Estimated by a model fitted to DFT

ML-predicted r²SCAN+rVV10 predicts that orthorhombic LaGaO3(100) on tetragonal InGaP2(112) [zincblende (110)] has a work of separation of 1.52 J/m2.
ML-predicted r²SCAN+rVV10 gives cubic Pd3Sn(110) on tetragonal Sm2O2Te(103) (remark: this method failed a lab check: work of separation) a work of separation of 1.57 J/m2.
ML-predicted r²SCAN+rVV10 predicts that trigonal Se(10-10) on hexagonal perovskite Ba5Ta4O15(0001) has a work of separation of 0.39 J/m2.
ML-predicted r²SCAN+rVV10 gives P41212 Ti5Si4(100) on Ccce AuSn4(001) a work of separation of 2.1 J/m2.
ML-predicted r²SCAN+rVV10 gives fcc Au(111) on tetragonal CuInSe2(103) (remark: this method failed a lab check: work of separation) a work of separation of 1.25 J/m2.
ML-predicted r²SCAN+rVV10 gives hexagonal LiPd(10-10) on tetragonal MgF2(100) (remark: this method failed a lab check: work of separation) a work of separation of 0.55 J/m2.
ML-predicted r²SCAN+rVV10 predicts that fcc Rh(111) on D022 NbGa3(001) has a work of separation of 4.45 J/m2.
ML-predicted r²SCAN+rVV10 gives orthorhombic FeAl3Si2(001) on hexagonal AuSn(10-10) a work of separation of 2.19 J/m2.
ML-predicted r²SCAN+rVV10 gives cubic LaB6(111) on CsCl-type TmTl(110) a work of separation of 1.91 J/m2.
ML-predicted r²SCAN+rVV10 predicts that L12 VIr3(100) on tetragonal HfO2(100) (remark: this method failed a lab check: work of separation) has a work of separation of 2.41 J/m2.
ML-predicted r²SCAN+rVV10 predicts that Pm-3m BaMoO3(100) on Fd-3m LiGa(100) has a work of separation of 1.69 J/m2.
ML-predicted r²SCAN+rVV10 predicts that L12 VRh3(111) on fcc Pd(100) has a work of separation of 4.27 J/m2.
ML-predicted r²SCAN+rVV10 gives Pm-3n Cr3Si(110) on I-42d AgAlTe2(110) (remark: this method failed a lab check: work of separation) a work of separation of 3.03 J/m2.
ML-predicted r²SCAN+rVV10 gives trigonal MgCl2(0001) on cubic SiC2N4(110) a work of separation of 0.05 J/m2.
ML-predicted r²SCAN+rVV10 predicts that I4/m Hf5Te4(110) on Fm-3m Cu(110) has a work of separation of 1.97 J/m2.
ML-predicted r²SCAN+rVV10 gives bct Pa(110) on tetragonal BaTiO3(100) (remark: this method failed a lab check: work of separation) a work of separation of 2.99 J/m2.
ML-predicted r²SCAN+rVV10 predicts that cubic Ba3SnO(100) on cubic YSb(100) has a work of separation of 0.96 J/m2.
ML-predicted r²SCAN+rVV10 gives tetragonal Nb4N5(100) on CsCl-type HoHg(100) a work of separation of 3.52 J/m2.
ML-predicted r²SCAN+rVV10 gives tetragonal Sr4P2O(001) on cubic PbTe(100) a work of separation of 0.9 J/m2.
ML-predicted r²SCAN+rVV10 gives β-W(100) on orthorhombic BaBr2(100) (remark: this method failed a lab check: work of separation) a work of separation of 0.91 J/m2.
ML-predicted r²SCAN+rVV10 gives Pmmn TaNi3(100) on Pmmn Cu3Al(100) a work of separation of 4.47 J/m2.
ML-predicted r²SCAN+rVV10 predicts that P63/mmc Hf(0001) on Pm-3m LaMg(110) has a work of separation of 2.48 J/m2.
ML-predicted r²SCAN+rVV10 predicts that D88 Ti5Si3(0001) on hexagonal Re(0001) has a work of separation of 5.02 J/m2.
ML-predicted r²SCAN+rVV10 gives α-Ta(110) on wurtzite-stannite Cu2ZnSiS4(110) (remark: this method failed a lab check: work of separation) a work of separation of 2.13 J/m2.
ML-predicted r²SCAN+rVV10 predicts that bcc Li(110) on tetragonal Hf2Si(001) has a work of separation of 2.04 J/m2.
ML-predicted r²SCAN+rVV10 predicts that orthorhombic BiVO4(010) on tetragonal NiSi3P4(102) has a work of separation of 0.78 J/m2.
ML-predicted r²SCAN+rVV10 predicts that monoclinic Gd3BiO3(100) on cubic CsCl(110) has a work of separation of 0.73 J/m2.
ML-predicted r²SCAN+rVV10 gives cubic LaRh2(100) on ZrSi2-type HfGe2(001) a work of separation of 3.14 J/m2.
ML-predicted r²SCAN+rVV10 predicts that cubic LaCd(110) on cubic K2Se(111) (remark: this method failed a lab check: work of separation) has a work of separation of 0.41 J/m2.
ML-predicted r²SCAN+rVV10 gives P4/mmm K2PdCl4(201) on Fm-3m YN(100) a work of separation of 0.54 J/m2.
ML-predicted r²SCAN+rVV10 gives cubic TiIr3(100) on eulytite-type Bi4Ge3O12(100) (remark: this method failed a lab check: work of separation) a work of separation of 2.08 J/m2.
ML-predicted r²SCAN+rVV10 gives rhombohedral PdCoO2(01-15) on hexagonal Hf(0001) a work of separation of 4.97 J/m2.